Please note that all values here are machine-learned estimates of the indicated method's results, not actual calculations or measurements. Some random noise has been added.

For reference, the ML-HSE06 pairing energy (isolated neutral defects minus neutral pair, positive if bound) for Zn substituting for Si in the first coordination shell of the Sn_Si substitutional defect in SiGe is 0.6 eV.
At the ML-HSE06 level, the association energy (energy released on pairing, with all species neutral) for Ge (Fd-3m) containing the As-on-Ge substitution and a single O interstitial as nearest neighbours is 0.6 eV.
Note on Be substituting for Ge as a nearest neighbour of a substitutional Li atom in Ge (Fd-3m): neutral-pair binding energy (positive when the pair is more stable than its separate neutral parts) with ML-HSE06 is about 0.8 eV.
With exchange and correlation described by ML-HSE06, the neutral-pair binding energy for the Ta interstitial next to Co on a host lattice site in germanium is 2.2 eV.
At the ML-HSE06 level, the binding energy (neutral pair relative to its separate neutral parts, positive if bound) for As on the Ge sublattice as a nearest neighbour of an interstitial Nb atom in SiGe, ordered as zinc blende (the real alloy is random) is 0.6 eV.
If ML-HSE06 is used for one O atom in an interstitial position paired with Mg occupying one Si site at nearest-neighbour distance in SiGe, the resulting binding energy (separated minus paired, all defects neutral) is 0.3 eV.
For a complex of Pt occupying one Si site and the Sr-on-Si substitution at nearest-neighbour separation in Si (Fd-3m), the neutral binding energy (referenced to the two isolated neutral defects, positive if pairing is favoured) expected from ML-HSE06 is about 1.5 eV.
For W on a host lattice site and an extra B atom between lattice sites side by side in silicon, ML-HSE06 gives the pair binding energy (energy of the isolated neutral defects minus that of the neutral pair) as 4.8 eV.
Note that the ML-HSE06 pair binding strength (energy by which the neutral pair lies below its separate neutral constituents) for the nearest-neighbour configuration of Nb at a site normally held by Ge and one Ni atom in an interstitial position in SiGe is 2.1 eV.
Next is a defect pair in Si with Se at a site normally held by Si next to a substitutional Au atom, where ML-HSE06 puts the defect binding energy (pair and separate parts all uncharged, positive means bound) at 2.07 eV.
With exchange and correlation described by ML-HSE06, the pair binding energy (neutral charge states, negative if unbound) for Hf on the Ge sublattice with substitutional Pd on the Si site as its nearest neighbour in SiGe is 1.77 eV.
